Machine-learning estimates for materials that may not exist

Ni2TiSn in P4/mmm, neutral Ti vacancy, Ti-rich; ML-r2SCAN meta-GGA; defect formation enthalpy ΔH_f: 1.25 eV
Zr3Te2 in R-3c, No. 167, Vac_{Te}^0 center, Te-rich chemical potentials; ML-r2SCAN meta-GGA; defect formation enthalpy ΔH_f: 3.84 eV
LaRuGeN in P4/nmm, No. 129, Vac_{N}^0 center, N-rich chemical potentials; ML-r2SCAN meta-GGA; defect formation enthalpy ΔH_f: 2.12 eV
SrBi4O7 in R3, No. 146, Vac_{O}^0 center, O-rich chemical potentials; ML-r2SCAN meta-GGA; defect formation enthalpy ΔH_f: 2.99 eV
PdTi15O32 in Fmmm, neutral O vacancy, O-rich; ML-r2SCAN meta-GGA; defect formation enthalpy ΔH_f: 1.77 eV
EuGd(PO4)2 in I-4m2, neutral O vacancy, O-rich; ML-r2SCAN meta-GGA; defect formation enthalpy ΔH_f: 3.48 eV
Ag2MoO4 in Cm, neutral Ag vacancy, Ag-rich; ML-r2SCAN meta-GGA; defect formation enthalpy ΔH_f: 0.84 eV
Pt8Mg in I4/mmm, No. 139, Vac_{Pt}^0 center, Pt-rich chemical potentials; ML-r2SCAN meta-GGA; defect formation enthalpy ΔH_f: 0.81 eV
AgHg2GaS4 in I-4, neutral S vacancy, S-rich; ML-r2SCAN meta-GGA; defect formation enthalpy ΔH_f: 1.69 eV
Y3BiO3 in C2/m, neutral O vacancy, O-rich; ML-r2SCAN meta-GGA; defect formation enthalpy ΔH_f: 6.20 eV
SrLa8Lu6GaCo6 in P63/mmc, neutral Lu vacancy, Lu-rich; ML-r2SCAN meta-GGA; defect formation enthalpy ΔH_f: 1.89 eV
Nd3NiO6 in P-1, No. 2, Vac_{O}^0 center, O-rich chemical potentials; ML-r2SCAN meta-GGA; defect formation enthalpy ΔH_f: 2.11 eV